Estimates, from a fitted model

Columns: ML-estimated formation enthalpy [eV/atom]; ML-estimated total thermal conductivity [W/m·K]; ML-estimated Debye θ [kelvins]; ML-estimated Young's modulus [GPa]
Zr6Na2O13 -3.52 2.75 520 190
Er2Ni5Rh -0.48 19.2 320 180
Al2In 0.04 137 250 46
KGe2IO2F10 -2.20 0.86 230 32
CrHgI2Cl3 -0.84 0.53 130 22
Hf2Ag -0.10 28.7 250 140
CoBi 0.10 15.9 240 140
Au3Bi 0.03 27.8 140 63
Rb2Zn5Se2S4 -1.12 1.37 240 51
SO -0.85 4.33 210 16
F6Na2Pb -2.51 2.17 250 37
AlC2 0.19 49.3 650 190
KSrN -0.34 2.49 260 44
RbTm2ReO7 -2.86 1.34 330 130
O3OsCa -2.03 4.91 440 190
CaH8SO8 -1.49 1.06 380 34
La4HoC6N13 -0.95 3.15 360 100
Rb2TiF6 -3.44 1.65 250 36
LiSn2Br5 -1.07 0.478 150 22
Ba(PF6)2 -3.15 1.32 240 25
BiO3Yb -2.57 2.38 310 130
CrCuH6O7 -1.13 1.88 370 45
As2O7Pd -1.07 10.9 440 150
Ba4Sn3H12IrO18 -1.76 1.71 310 65
Ce2SiC3 -0.48 9.6 370 150
I4122 MgP2 -0.51 7.0 400 66
HfZnO3 -3.00 4.88 440 210
Ir3SSe13Sn4 -0.45 2.98 200 63
Na2FeF5 -2.81 2.99 390 60
Gd3BiWO9 -2.97 1.42 340 150
DyCd2 -0.38 25.1 220 80
TeSiPbO6 -1.85 3.60 390 140